Approximate values from a learned model for real and hypothetical materials (not calculations)

Calculations on a Nb$_{3}$Au$_{2}$ contact on CdSe(0001) with ML-r2SCAN yield an interfacial energy γ of 0.31 J m⁻². With ML-HSE06, we obtain for a tetragonal LiAlGeSe$_{4}$(120) slab [I-4, #82] (from the bulk band edges) a VBM depth below vacuum of 6.81 eV.